Predictions of a model fitted to DFT for materials that may not exist (not calculations).

Within ML-r2SCAN, glassy Ga0.55B0.33La0.12O1.5 (remark: a learned potential made the glass) is found to have a static dielectric constant of 10.5. Within ML-r2SCAN, glassy Hf0.66Si0.34OxNy (N/(N+O) = 0.43) (remark: a learned potential made the glass) is found to have a static dielectric constant of 17.0. Within ML-r2SCAN, glassy Al0.84Lu0.16O1.5 (remark: a learned potential made the glass) is found to have a static dielectric constant of 9.5. glassy B38O7Si55 (2.537 g/cm3) was studied in ML-r2SCAN (remark: a learned potential made the glass), where its static dielectric constant equals 20.0. amorphous Fe84Te16 oxide was studied in ML-r2SCAN (remark: a learned potential made the glass), where its static dielectric constant equals 16.2. glassy As6Se66Ta28 was studied in ML-r2SCAN (remark: a learned potential made the glass), where its static dielectric constant equals 15.7. Within ML-r2SCAN, amorphous Bi71Fe17Si12 oxide (remark: a learned potential made the glass) is found to have a static dielectric constant of 22.6. Within ML-r2SCAN, glassy La0.58Al0.21In0.21O1.5 (remark: a learned potential made the glass) is found to have a static dielectric constant of 20.5.